{"formula": "Ru3Bi on amorphous Al2O3", "xc": "ML-DFT-r2SCAN", "remark": "a learned potential made the glass", "unrelaxed work of separation [J m-2]": 0.2}
{"formula": "Ca2LaInSe5", "sg": "Cmc21", "xc": "ML-r²SCAN and r²SCAN+rVV10", "clamped-ion dielectric permittivity ε(∞)": 6.8}